# Approximate values from a learned model for possibly hypothetical materials (not simulated directly)

Formula & Symmetry & Theory & Mean lattice thermal conductivity with one isotope of each element at 300 K by the Boltzmann equation in r2SCAN [W/(m K)] \\
\hline
Sc$_3$Sn$_{15}$Bi$_9$PbS$_{50}$ & Pnma, no. 62 & ML-r²SCAN+rVV10 & 1.31 \\